Yes — the room-temperature ML-estimated melting point T_m of K₃LaH₆ is 872 K.
Yes — the room-temperature ML-estimated mean atomic volume of orthorhombic K₂In₂Ge₂HO₁₀ (P2₁2₁2₁) is 13.57 Å³/atom.
Yes — the room-temperature ML-estimated lattice constant c of tetragonal PrZn₂Si₂ (space group I4/mmm) is 1.180 nm.
Yes — the room-temperature ML-estimated static relative permittivity of BaYb2O4 is 20.4.
Yes — the room-temperature ML-estimated band gap of Tl₄Sn₃PbI₁₂ is 1.72 eV.
Yes — the room-temperature ML-estimated heat of formation of Sr₃N₂ (strontium nitride) is -0.70 eV/atom.
Yes — the room-temperature ML-estimated mean atomic volume of K₂MgAs₂WO₁₀ is 15.19 Å³/atom.